| Formula | Symmetry | Case | Functional | Median phonon lifetime (heat-carrying modes) [ps] |
|---|---|---|---|---|
| BaLa2CoTe5 | I4/mcm | at 300 K | ML-DFT-r2SCAN | 6 |